amorphous Zn73In24Ga3 oxide; ML-r²SCAN+rVV10 (remark: a learned potential made the glass); Young modulus: 96 GPa